# Approximate values from a learned model (not simulated directly)

With an ML model of a dielectric-dependent hybrid + spin-orbit coupling, we obtain for KNb₀.₂₅Ta₀.₇₅O₃/BiSc₀.₇₅Ga₀.₂₅O₃, pseudomorphic on SrTiO₃(001) (remark: this method failed a lab check) a hole barrier from the first layer into the second of -1.1 eV.
Calculations on K0.5Na0.5TaO3/Ba0.5Sr0.5Sn0.25Ti0.75O3 on SrTiO3(001) with an ML model of a dielectric-dependent hybrid + spin-orbit coupling (remark: this method failed a lab check) yield a hole barrier from the first layer into the second of -0.3 eV.
With an ML model of a dielectric-dependent hybrid + spin-orbit coupling, we obtain for β-Ga₁.₂₅Al₀.₇₅O₃/β-Al₂O₃, pseudomorphic on β-Al₀.₅Ga₁.₅O₃(−201) (remark: this method failed a lab check) a hole barrier from the first layer into the second of 0.3 eV.
Calculations on PbTi₀.₂₅Hf₀.₇₅O₃/Ca₀.₅Sr₀.₅ZrO₃, pseudomorphic on KTaO₃(001) with an ML model of a dielectric-dependent hybrid + spin-orbit coupling (remark: this method failed a lab check) yield a hole barrier from the first layer into the second of 1.3 eV.